Estimates, from a fitted model

For each compound: ML-estimated coefficient of thermal expansion [10⁻⁶/K]; ML-estimated average volume per atom [Å³]
Mo2KPrO8: 13.3 14.91
V0.5Cs0.5O2 (No. 136): 26.9 19.29
NbIrBa2O6: 7.9 13.41
Ga1.08Fe0.92O3 (No. 33): 9.1 10.36
Ce7Pt3: 12.5 28.6
V5SB2: 8.7 11.21
Na0.94Ti0.37Ni0.63O2 (R-3m): 12.3 10.44
Tm2Ba3H6O9: 14.4 12.16
CaSe13: 24.5 27.9
Fe4Ti3O12: 8.6 10.69
RbYbW2Se8 (No. 15): 17.5 28.1
Sr3Cr2Si3O12: 8.4 11.79
CrPr2C2 (No. 136): 9.1 16.90
MnSi2: 11.0 12.21
Cr2Nb2O11: 13.3 14.55
CdN: 11.9 14.43
Ti2Sb: 11.9 18.48
TaDyBa2O6: 7.0 15.15
WHoC2: 7.1 12.71
CsEu3: 37.3 59.3
Mn0.89Zn0.11O: 12.2 11.16
BaCuSe2: 17.1 25.6
Sc5Ga0.9Si2.1: 11.7 19.82
Be0.75O0.25: 10.3 7.77
Pm2S3: 12.3 22.8
V0.7Cu1.3: 12.7 12.42
Zn3V2S8: 13.3 20.9
Sn3CoNb2O9: 9.9 13.40
Ag3TaSe4: 13.7 27.7
HfTiSi: 8.6 17.10
Co3Ga: 12.9 11.72
MnMg2O4: 8.8 10.30